Q: What does ML-r²SCAN+rVV10 give for Pd(111) on Ta-ended TaN(0001) (tungsten carbide structure) (remark: this method failed a lab check)?
A: The contact angle is 0 degrees.

Q: What does ML-r²SCAN+rVV10 give for the Al-terminated Ti2AlC (0001)/Au (001) interface (remark: this method failed a lab check)?
A: The contact angle is 0 degrees.

Task: estimate the ML-r²SCAN+rVV10 result for the CoSi (001)/Cr (110) interface (remark: this method failed a lab check).
Answer: contact angle 73 degrees

Task: estimate the ML-r²SCAN+rVV10 result for the ZrC (110)/Sr (111) interface (remark: this method failed a lab check).
Answer: contact angle 0 degrees

Q: What does ML-r²SCAN+rVV10 give for the Pd2Si (10−11)/In (101) interface (remark: this method failed a lab check)?
A: The contact angle is 0 degrees.

Task: estimate the ML-r²SCAN+rVV10 result for the ScPO4 (100)/Na (110) interface (remark: this method failed a lab check).
Answer: contact angle 19 degrees

Task: estimate the ML-r²SCAN+rVV10 result for the MoN (10−10)/Ir (001) interface (remark: this method failed a lab check).
Answer: contact angle 83 degrees

Task: estimate the ML-r²SCAN+rVV10 result for the polar orthorhombic hafnia-structured HfO2 (100)/Al3Sc (111) interface (remark: this method failed a lab check).
Answer: contact angle 95 degrees

Task: estimate the ML-r²SCAN+rVV10 result for Au(001) on TaC(001) (rock salt structure) (remark: this method failed a lab check).
Answer: contact angle 63 degrees

Task: estimate the ML-r²SCAN+rVV10 result for Pb(111) on CaF2(111) (fluorite structure) (remark: this method failed a lab check).
Answer: contact angle 114 degrees

Q: What does ML-r²SCAN+rVV10 give for the MoSi2 (001)/Fe (110) interface (remark: this method failed a lab check)?
A: The contact angle is 60 degrees.

Q: What does ML-r²SCAN+rVV10 give for the Ta2Si (112)/Pd (111) interface (remark: this method failed a lab check)?
A: The contact angle is 0 degrees.